amorphous SiO2-Y2O3-CaO (22 mol% Y2O3 and 13.4 mol% CaO, balance SiO2); ML-r2SCAN with HSE06's shift (remark: a learned potential made the glass; this method failed a lab check); estimated E_Tauc: 6.38 eV
amorphous Si0.79B0.21OxNy (N/(N+O) = 0.58); ML-r2SCAN with HSE06's shift (remark: a learned potential made the glass; this method failed a lab check); estimated E_Tauc: 4.89 eV
amorphous SiO2-CaO-Y2O3 (28.1 mol% CaO and 8.1 mol% Y2O3, balance SiO2); ML-r2SCAN with HSE06's shift (remark: a learned potential made the glass; this method failed a lab check); estimated E_Tauc: 6.51 eV
amorphous Ge12Sb30Te43Y15; ML-r2SCAN with HSE06's shift (remark: a learned potential made the glass; this method failed a lab check); estimated E_Tauc: 0.73 eV
amorphous Ge16S52Te32; ML-r2SCAN with HSE06's shift (remark: a learned potential made the glass; this method failed a lab check); estimated E_Tauc: 1.10 eV
amorphous Y0.37Sc0.34La0.29O1.5; ML-r2SCAN with HSE06's shift (remark: a learned potential made the glass; this method failed a lab check); estimated E_Tauc: 5.25 eV
amorphous Zr67Hf18Zn15 oxide; ML-r2SCAN with HSE06's shift (remark: a learned potential made the glass; this method failed a lab check); estimated E_Tauc: 5.11 eV
amorphous Y0.86Al0.14OxNy (N/(N+O) = 0.48); ML-r2SCAN with HSE06's shift (remark: a learned potential made the glass; this method failed a lab check); estimated E_Tauc: 3.11 eV